Machine-learning estimates, not calculations

Q: What does estimated HSE06 give for interstitially diffusing Br carrying total charge +3 in silicon?
A: The rate-limiting migration barrier is 2.13 eV.

Q: What does ML-r2SCAN give for the interstitial N atom carrying total charge 0 in ZnO (P63mc) (wurtzite)?
A: The migration barrier is 1.78 eV.

Q: What does ML-HSE06 give for Pt(i)(0) in ZnTe (F-43m) (zinc-blende)?
A: The long-range migration barrier is 0.59 eV.

Q: What does ML-HSE06 give for interstitially diffusing W [+1] in Al2O3 (θ-phase)?
A: The migration barrier is 0.92 eV.

Task: estimate the ML-r2SCAN result for P interstitial [+3] in SrTiO3 (I4/mcm) (tetragonal).
Answer: migration energy 1.19 eV

Task: estimate the ML-r2SCAN result for mobile interstitial Hf in charge state +2 in CaF2 (fluorite-type).
Answer: hopping barrier for long-range diffusion 2.13 eV

Q: What does ML-estimated r2SCAN give for interstitially diffusing Cd in charge state +2 in Si3N4 (β-phase)?
A: The energy barrier for diffusion (excluding formation) is 0.05 eV.

Q: What does ML-HSE06 give for Cr atom at an interstitial site in the 0 charge state in MgO (rock-salt)?
A: The diffusion barrier is 0.42 eV.

Task: estimate the estimated HSE06 result for interstitial selenium diffusion in ZrSiO4 (I41/amd) (zircon-type, charge +4).
Answer: diffusion barrier 1.7 eV

Task: estimate the ML-predicted HSE06 result for Mn migration by the vacancy mechanism in GaP (F-43m) (zinc-blende, on Ga's site, paired with a vacancy of Ga, charge -2).
Answer: migration enthalpy 2.21 eV

Task: estimate the ML-r2SCAN result for Cu(N) diffusing via V(N) in ZrN (Fm-3m) (rock-salt).
Answer: hopping barrier for long-range diffusion 3.55 eV

Task: estimate the ML-HSE06 result for Cd migration by the interstitial mechanism in ZrO2 (P21/c) (monoclinic, charge +2).
Answer: migration barrier 2.35 eV

Q: What does ML-predicted r2SCAN give for Ag hopping via vacancies in Au (Fm-3m) (fcc, on Au's site, paired with a vacancy of Au)?
A: The long-range migration barrier is 0.91 eV.

Q: What does ML-predicted HSE06 give for vanadium migration by the interstitial mechanism in HfSiO4 (I41/amd) (zircon-type, charge +1)?
A: The migration barrier is 0.91 eV.

Q: What does estimated r2SCAN give for interstitially diffusing Cr with charge +1 in BN (P63/mmc) (hexagonal)?
A: The migration enthalpy is 0.3 eV.

Task: estimate the surrogate HSE06 result for vacancy-assisted N on Si sites (with V_Si) with charge -1 in SiC (P63mc) (4H).
Answer: migration barrier 6.77 eV